A fitted model's guesses for known or invented materials.

Na3Ca3As2P (P-62m) was studied in ML-r2SCAN+rVV10, where its hole effective mass equals 0.52 m0.